Surrogate-model predictions

With ML-predicted HSE06, we obtain for a Mn atom occupying a Hf site next to a Ta_Hf substitution in monoclinic HfO2 an energy gain upon Mn_Hf(-3) + Ta_Hf(0) → Mn_Hf–Ta_Hf(-3) of 0.29 eV.

Calculations on the Sb_Si-F_i pair in 4H-SiC with surrogate HSE06 yield a binding energy (positive if they attract) (Sb_Si(+1) + F_i(-1) → Sb_Si–F_i(0)) of 0.6 eV.